Estimates, from a fitted model

Columns: ML-estimated high-frequency dielectric constant; ML-estimated total thermal conductivity [W/(m K)]; ML-estimated linear thermal expansion coefficient [10⁻⁶/K]
CoGeSe | 29 6.9 10.9
K2NaAuCl6 | 3.1 0.78 38.5
phosphorus mononitride | 5.6 48.0 9.7
Mg4B4C5 | 7.3 25.5 7.4
Yb6Co4Se13 | 10 1.39 13.5
BaBiGaO4 | 3.9 1.51 10.7
SrEu2S4 | 6.6 1.85 12.6
Cu2ZnGeS1.34Se2.66 | 8 2.20 10.1
FeF1.8Cl0.2 | 2.4 2.65 13.2
Cd0.9Zn0.1As2 | 11 1.72 7.0
SnBi2B2Te7 | 17 0.66 15.1
MnBi0.41Sb1.59Te4 | 29 1.08 15.8
Mg(PO3)2 | 2.5 5.5 10.2
RuS1.182Se0.788 | 14 13.0 7.9
CaSrCdAs2 | 9 1.57 14.8
trichloramine | 3.4 1.58 36.9